ML estimates for real and hypothetical materials (not calculations).

zinc tungstate (010) (P2/c)/alumina (100) (C2/m) interface by ML-r²SCAN+rVV10 (remark: this method failed a lab check) → W_sep 1.06 J/m²
Na2GeSeO6 in P-31c, neutral O vacancy, O-rich by ML-DFT-r2SCAN → defect formation enthalpy ΔH_f 2.45 eV
monolayer zirconium triselenide supported on PdBi2 by ML-r²SCAN+rVV10 with HSE06 band edges (remark: this method failed a lab check) → n-type Schottky barrier height 0.41 eV
SrYGaO4 in Cmcm by ML-rev-vdW-DF2 → predicted VBM–CBM gap 3.02 eV